Estimated by a model fitted to DFT

ML-predicted r²SCAN+rVV10 run on TiSi(110)/ScPt3(100) finished: ideal work of separation (W_sep) = 3.94 J/m²
ML-predicted r²SCAN+rVV10 run on Ni2Si(001)/YNi2(100) finished: ideal work of separation (W_sep) = 3.64 J/m²
ML-predicted r²SCAN+rVV10 run on P42/mnm MoO2(101) on I4/mmm RbAgO(101) (remark: this method failed a lab check: work of separation) finished: ideal work of separation (W_sep) = 0.54 J/m²
ML-predicted r²SCAN+rVV10 run on V3Sb(110)/CuInSe2(110) (remark: this method failed a lab check: work of separation) finished: ideal work of separation (W_sep) = 2.97 J/m²
ML-predicted r²SCAN+rVV10 run on FeAs2(101)/KDyS2(10-14) finished: ideal work of separation (W_sep) = 0.82 J/m²
ML-predicted r²SCAN+rVV10 run on TbZn(110)/hexagonal NbN(10-12) finished: ideal work of separation (W_sep) = 3.74 J/m²
ML-predicted r²SCAN+rVV10 run on PrCd(110)/ZnAl2O4(110) (remark: this method failed a lab check: work of separation) finished: ideal work of separation (W_sep) = 1.94 J/m²
ML-predicted r²SCAN+rVV10 run on Cu3Al(100)/TlAgTe(001) (remark: this method failed a lab check: work of separation) finished: ideal work of separation (W_sep) = 1.22 J/m²